Formula; Space group; Case; Functional; Result
Bi3MnGaS7; P63; -; ML-r²SCAN and HSE06; ionic permittivity 22.6
Mo6H13ClBr2; #36; -; ML-r²SCAN+rVV10 shifted to the HSE06 gap; refractive index at 589 nm (along c) 2.84
Ba4NiF10; C2/m; at 300 K; ML-r²SCAN+U; tunnelling percent of conductivity 25.7
K3Zn6Cr2Ge3Se18; #12; -; ML-r²SCAN+rVV10; net moment 0.052 μB per atom
CaMgVF6; #163; -; ML-r²SCAN+rVV10 shifted to the HSE06 gap; refractive index at 589 nm (across c) 1.47
PtAu2O4; #88; -; ML-DFT (r2SCAN); hole mass (in the ab plane) 2.15 m_e
Zr7NbVFe11; #111; -; ML-DFT (r2SCAN); absorption of a small sphere in water (700 to 1350 nm) 4.31 μm²/μm³
Ti4Mo2Al3C3; #15; -; ML-DFT (r2SCAN); Debye temperature of the mean phonon frequency 660 K